Predictions of a model fitted to DFT for known or invented materials (not calculations).

GaNi3Sc4 [R-3m]
functional: ML-r2SCAN
shear modulus μ: 47.2 GPa

Ti(0001) on CaTiO3(001) (orthorhombic perovskite structure)
functional: ML-r2SCAN+rVV10 with HSE06 band edges
n-type SBH: -0.03 eV

a-W49Ni22P7B22
functional: ML-r2SCAN
remark: a learned potential made the glass
density ρ: 14.43 g/cm³

Ni4Y [C2/m], neutral vacancy on the nickel sublattice (VNi), Ni-rich
functional: ML-r2SCAN
formation enthalpy: 1.03 eV

BaTe2F10 [C2/c], vacancy on the fluorine sublattice (VF), in the growth that favours it most
functional: ML-r2SCAN+rVV10 with HSE06 band edges
remark: further charges may be stable
E_form (EF at midgap): 0.96 eV

ScPt23Te12 [Pmm2]
functional: ML-r2SCAN
estimated energy gap: 0.00 eV

crystalline TaVN2/a-ZrO2 interface, with 7 interfacial O atoms per nm²
functional: ML-r2SCAN
remark: a learned potential made the glass; this method failed a lab check
Φm,eff: 5.02 eV

HfZnN2 [Pca21], native zinc interstitial (Zn_i)
functional: ML-r2SCAN with HSE06 band edges
remark: further charges may be stable
(+/0) defect level above the top of the valence band: 2.63 eV

YZnIn3CoSe7 [Cmcm]
functional: ML-r2SCAN+rVV10
remark: without LO-TO splitting
highest Γ-point phonon frequency: 245 cm-1

Ge5Si11 [P1], iron-on-germanium substitution (FeGe)
functional: ML-DD-RSH-CAM
remark: further charges may be stable
(+/0) defect level above the top of the valence band: 0.01 eV

AlMg3Sb3 [Cc]
functional: ML-r2SCAN
r2SCAN-BTE orientationally averaged lattice thermal conductivity at room temperature in the isotopically pure limit: 1.45 W/(m·K)

Cd3Mg2TeS4 [Cmc21], neutral vacancy on the tellurium sublattice (VTe), Te-rich
functional: ML-r2SCAN+rVV10
formation enthalpy: 2.35 eV